Output of a DFT surrogate

Crystal & Space group & Case & Functional & Remark & Result \\
\hline
Na$_6$TaSbS$_8$ & P-4, #81 & - & ML-r2SCAN+rVV10 & - & m$_h$* 3.4 m0 \\
Na$_5$VO$_6$ & C2/m, #12 & - & ML-DFT-r2SCAN & - & ε$_s$ 13.2 \\
CaPtIrCo2 & I-4m2 & - & ML-DFT-r2SCAN & - & bulk modulus 136 GPa \\
NiHf2O6 & P4/nmm & - & ML-r2SCAN+U & - & shear modulus μ 104 GPa \\
amorphous 63TeO$_2$–37TiO$_2$ (mol%) & - & - & ML-r2SCAN with HSE06's shift & a learned potential made the glass; this method failed a lab check & predicted Tauc gap 3.57 eV \\
Zr$_3$Nb$_2$Ga$_2$Au$_5$ & P4$_2$/mcm, #132 & pair of Ga_Nb and Nb_Ga antisite defects, charge: 0 & ML-DFT-r2SCAN & - & swap energy ΔE$_{swap}$ for two nearby atoms 1.07 eV \\
indium thiobromide (InSBr) & P4/nmm, #129 & V$_{Br}$[0], bromine chemical potential at its upper limit & ML-DFT-r2SCAN & - & ΔE$_f$ 2.49 eV \\
NaZn(CO$_3$)(OH) & Pmn2$_1$, #31 & (010) surface, from the bulk band edges & ML-DFT-r2SCAN & - & ionization potential (IP) 6.29 eV \\
CoNi$_2$Rh & P4/mmm, #123 & (101) surface & ML-DFT-r2SCAN & - & surface energy 2.42 J m-2 \\
In0.0625Al0.0625Ga0.875As/ZnS0.6875Se0.0625Te0.25 on In0.375Ga0.625P(110) & - & - & ML-HSE06 with spin–orbit coupling & this method failed a lab check & valence band lineup (In$_{0.0625}$Al$_{0.0625}$Ga$_{0.875}$As measured from ZnS$_{0.6875}$Se$_{0.0625}$Te$_{0.25}$) 0.81 eV \\
Cr$_2$FeWO$_6$ & R3, #146 & - & ML-r2SCAN+U & - & predicted band gap 1.62 eV \\
amorphous Sb25Ge14As8Te53 & - & - & ML-r2SCAN with HSE06's shift & a learned potential made the glass; this method failed a lab check & predicted Tauc gap 0.56 eV \\
Cu$_3$SiO$_5$ & C2, #5 & - & ML-DFT-r2SCAN & without LO-TO splitting & maximum zone-center phonon frequency (no LO-TO splitting) 951 cm-1 \\
Chevrel-phase BaMo$_6$S$_8$ & - & (01-12) surface & ML-DFT-r2SCAN & - & E$_{vac}$ − E$_F$ 4.97 eV \\
a-Ge$_{27}$Se$_{66}$Bi$_7$ & - & - & ML-r2SCAN+rVV10 & a learned potential made the glass & energy of formation -0.19 eV/atom \\
KTa0.25Nb0.75O3/CaSnO3 on KNbO3(001) & - & - & an ML model of a dielectric-dependent hybrid with spin–orbit coupling & this method failed a lab check & conduction band lineup (CaSnO$_3$ measured from KTa$_{0.25}$Nb$_{0.75}$O$_3$) 1.04 eV \\